Properties predicted by machine learning:

We ran ML-HSE06 on monoclinic C3H15Cl3MnNO3As [No. 4] and found that its predicted lowest direct bandgap is 5.0 eV. We ran ML-r2SCAN on monoclinic FeNi15As4 [No. 11] and found that its ferromagnetic stabilization energy relative to the lowest competing magnetic order is 0 meV per magnetic atom.